Surrogate-model predictions for materials that may not exist (not first-principles results).

Al2InGaSe2S2 (space group I222, orthorhombic), temp. 300 K / ML-DFT (r2SCAN) / monoisotopic lattice thermal conductivity: 4 W/mK
mercury gallium oxide Hg3Ga2O6 (space group R3, rhombohedral) / ML-r²SCAN+rVV10 / effective mass (holes): 3 m_0
InAs/InAs0.8125Sb0.1875 on GaSb(110) / ML-HSE06 + SOC (remark: this method failed a lab check) / CBM of InAs0.8125Sb0.1875 relative to InAs: 0.1 eV
orthorhombic Gd2TiO5 / ML-r²SCANh / static relative permittivity: 16
rubidium bismuth chloride Rb3Bi2Cl9 (space group P-3m1, trigonal), neutral rubidium vacancy defect, rubidium chemical potential at its upper limit / ML-r²SCAN+rVV10 / formation energy: 5.1 eV
indium aluminum telluride InAlTe3 (space group Cc, monoclinic), substitutional cobalt on the indium site / ML-hybrid DFT (HSE06) (remark: further charges may be stable) / transition level ε(-/0) measured from the VBM: 0.1 eV
P4/mmm BaNb4O6(001)/R-3c Al2O3(0001) stack / ML-r²SCAN+rVV10 (remark: this method failed a lab check) / work of separation per unit area: 1.8 J/m²
amorphous S79Ti21 oxide / ML-hybrid DFT (HSE06) (remark: a learned potential made the glass) / predicted bandgap energy with band tails included: 4.1 eV
amorphous S71Sr18Sc11 oxynitride with 9% N / ML-DFT (r2SCAN) (remark: a learned potential made the glass) / formation energy: -2.4 eV atom⁻¹
ilmenite-type MgTiO3(10−14) with a RuAl(110) overlayer / ML-r²SCAN+rVV10 (remark: this method failed a lab check) / interface separation energy: 1.3 J/m²
Sc-Ag-Zn compound Sc3Ag2Zn7 (space group R-3m, rhombohedral) / ML-DFT (r2SCAN) / predicted electronic band gap: 0.0 eV
Ni2CrSe4 (space group P-3m1) / an ML model of the bands' velocities (r²SCAN, with PBEsol's spin-orbit correction) / r2SCAN plasma frequency: 2.9 eV
Pb(001) on CaZrO3(001) (orthorhombic perovskite structure) / ML-r²SCAN+rVV10 with HSE06 band edges / n-type barrier height: 1.9 eV
Mg5Cu2O7 (space group R-3m) / ML-DFT (r2SCAN) / electronic dielectric permittivity ε_el (r2SCAN meta-GGA): 4.3
LaSbTe3 (space group R3m), (11-20) surface / an ML model of the study of adsorption in HSE06 (starting from r²SCAN+rVV10's structures) / energy of hydrogen adsorption with the Heyd–Scuseria–Ernzerhof (HSE06) functional: 0.4 eV
titanium cobalt nickel carbide Ti5Co2NiC5 (space group Pmma, orthorhombic) / ML-DFT-PBEsol / shear modulus: 142 GPa